To the reader: each result here is what a machine-learned model estimates the named functional would give, not a calculation or measurement. Some random noise has been added.

For the relaxed film-substrate work of separation for a layer of Ag(111) on a substrate of rutile-structured TiO2(110) with oxygen at a dose of 9.6e14 cm^-2 sandwiched between them (remark: not checked against measurements), the ML-predicted r2SCAN value is 0.6 J/m².
With ML-predicted r2SCAN+rVV10, the relaxed separation work (lower of the values for leaving the impurity on the film or on the substrate) for an overlayer of W(110) on TaN-terminated Ta2N(10-11) with oxygen at a coverage of 0.80 ML at the buried interface (remark: this method has passed no lab check, and failed one on pairs that react) is 2.4 J/m².
ML-predicted r2SCAN+rVV10 | the interface between Mo(110) and Ta3N5(110) containing a sheet density of 2.7e14 silicon atoms per cm² (remark: this method failed its lab check) | separation energy per unit area (after relaxation, impurity kept on the side that minimizes the energy) | 1.96 J/m²
For the separation energy per unit area (after relaxation, impurity kept on the side that minimizes the energy) of an overlayer of K(110) on GaN(10-10) with 11.7 sulfur atoms per square nanometre at the buried interface (remark: this method failed its lab check), ML-predicted r2SCAN+rVV10 yields 0.6 J/m².
